Surrogate-model predictions

Within estimated HSE06, the Ga-on-Zr substitution immediately neighbouring a single Mo atom replacing Zr in monoclinic ZrO2 is found to have a fixed-charge binding energy for Ga_Zr(-1) + Mo_Zr(0) → Ga_Zr–Mo_Zr(-1) of 0.15 eV.

The B_Ga substitutional defect and one S atom in place of a host As atom side by side in zinc-blende GaAs was studied in ML-estimated HSE06, where its complex binding energy, B_Ga(0) + S_As(+1) → B_Ga–S_As(+1) equals -0.27 eV.

Within ML-estimated HSE06, Zn occupying one Si site directly beside the C_Si substitutional defect in Si2N2O in Cmc21 (remark: shallow levels aren't counted) is found to have a E(-1/-2) − E_VBM of 2.38 eV.

Within surrogate HSE06, the first-neighbour pair formed by Hf substituting for B and P on the B sublattice in h-BN is found to have a reaction energy gain for Hf_B(-1) + P_B(0) → Hf_B–P_B(-1) of 1.66 eV.

Within surrogate HSE06, C on B's site next to Sb on B's site in zinc-blende BAs is found to have an energy released by the reaction C_B(+1) + Sb_B(+2) → C_B–Sb_B(+3) of -0.71 eV.

Within ML-predicted HSE06, F at a site normally held by O next to C on the O sublattice in rutile SnO2 (remark: shallow levels aren't counted) is found to have a +3/0 thermodynamic level (from VBM) of 2.16 eV.

Within surrogate HSE06, the Be interstitial and substitutional Ti on the W site on neighbouring sites in bulk 2H-WSe2 is found to have a binding energy with the Fermi level at the valence band's top of 1.12 eV.

Within ML-predicted HSE06, a complex of substitutional Mg on the Sr site and Si substituting for O at nearest-neighbour separation in tetragonal SrTiO3 is found to have a binding energy (Fermi level at mid-gap) of 1.09 eV.

Ta migration by the interstitial mechanism in YOF in R-3m (rhombohedral, charge +3) was studied in ML-r2SCAN, where its migration barrier equals 1.92 eV.

Within ML-HSE06, the Ba_Hf-Te_O complex in monoclinic HfO2 is found to have a charge-conserving binding energy for Ba_Hf(0) + Te_O(+2) → Ba_Hf–Te_O(+2) of 3.62 eV.

Br at a N site next to a vacancy on the Si site in β-Si3N4 was studied in estimated HSE06 (remark: shallow levels aren't counted), where its transition level above valence band (+2/+1) equals 0.09 eV.

The Pt_N-V_N pair in TaN (WC-type) was studied in ML-predicted r2SCAN, where its rate-limiting migration barrier equals 4.82 eV.

The Zr_Si-Li_i pair in 4H-SiC was studied in estimated HSE06, where its binding energy (positive if they attract) (between neutral defects) equals 1.22 eV.

The S_N-Co_i pair in wurtzite GaN was studied in ML-predicted HSE06, where its Fermi-level-dependent binding energy at the conduction band's bottom equals -0.55 eV.

The 1NN complex of substitutional I on the As site with the Sn-on-Al substitution in B3 AlAs was studied in surrogate HSE06, where its Fermi-level-dependent binding energy at mid-gap equals -0.96 eV.

Within ML-r2SCAN, Ni_int [+1] in hexagonal La2O3 is found to have a migration enthalpy of 0.68 eV.

The In_Hf substitutional defect with Ta at a site normally held by Hf as its nearest neighbour in HfZrO4 in Pc (an ordered alloy) was studied in estimated HSE06, where its binding energy (positive if they attract) (Fermi level at the conduction band's bottom) equals -0.35 eV.

Within ML-estimated HSE06, the nearest-neighbour pair of a single Y atom replacing Al and the Ba-on-Al substitution in α-Al2O3 in R-3c (remark: shallow levels aren't counted) is found to have a +2/+1 ionization level above the VBM of 0.43 eV.

Within ML-HSE06, the 1NN complex of Al at a site normally held by Cd with the Na_Cd substitutional defect in sphalerite-type CdTe is found to have an energy lowering upon pairing, Al_Cd(+1) + Na_Cd(-1) → Al_Cd–Na_Cd(0) of 0.37 eV.

Within ML-predicted HSE06, an extra Cu atom between lattice sites and a single Li interstitial side by side in α-quartz SiO2 in P3221 is found to have an energy gain upon Cu_i(-1) + Li_i(-1) → Cu_i–Li_i(-2) of -0.05 eV.

Cd occupying one Cu site immediately neighbouring an extra K atom between lattice sites in cuprite Cu2O was studied in surrogate HSE06 (remark: shallow levels aren't counted), where its location of ε(+2/+1) above the valence band edge equals 0.99 eV.

Within ML-estimated HSE06, a complex of a Nb atom occupying a Zn site and substitutional Si on the Zn sublattice in wurtzite ZnO in P63mc (remark: shallow levels aren't counted) is found to have a transition level above valence band (+4/+3) of 1.3 eV.

Within surrogate r2SCAN, Si-site Mg with an adjacent Si vacancy [-4] in Si in Fd-3m (diamond-cubic) is found to have a kinetic barrier to long-range diffusion of 2.01 eV.

An interstitial Mn atom directly beside interstitial Cl in In0.5Ga0.5As, with In and Ga in alternate (001) planes (the real alloy is mostly random) was studied in estimated HSE06, where its complex binding energy, Cl_i(0) + Mn_i(+1) → Cl_i–Mn_i(+1) equals 0.92 eV.